Parameter used for Fe₄O — ML-estimated energy of formation: -0.47 eV/atom
Parameter used for INi3 — ML-estimated energy of formation: 0.00 eV/atom
Parameter used for Ba₅In₂Sb₆ — ML-estimated lattice component of the thermal conductivity: 0.55 W/(m K)
Parameter used for CuGe₀.₉₅Si₀.₀₅O₃ — ML-estimated fundamental band gap: 3.48 eV
Parameter used for La(AgS)₃ — ML-estimated energy of formation: -1.10 eV/atom
Parameter used for EuCoO₃ — ML-estimated energy of formation: -2.46 eV/atom
Parameter used for C₃H₆P₄O₃ — ML-estimated fundamental band gap: 3.43 eV
Parameter used for PbGeSe₂ — ML-estimated Debye temperature: 121 K
Parameter used for Ga₁₃As₂ — ML-estimated hardness: 3.04 GPa
Parameter used for Ba₄Se₇ — ML-estimated energy of formation: -1.75 eV/atom
Parameter used for Gd₂SI₂O₁₁ — ML-estimated fundamental band gap: 5.30 eV
Parameter used for Rb₂Ba₂(SeO₄)₃ — ML-estimated refractive index: 1.70
Parameter used for SnCo₃As (Pm3̄m) — ML-estimated Debye temperature: 275 K
Parameter used for Ti₀.₉₃Ge₀.₀₇ — ML-estimated elastic modulus E: 120 gigapascals
Parameter used for TaNbRu2O8 — ML-estimated elastic modulus E: 240 gigapascals
Parameter used for Sb₀.₄₄Er₀.₅₆SI — ML-estimated fundamental band gap: 2.50 eV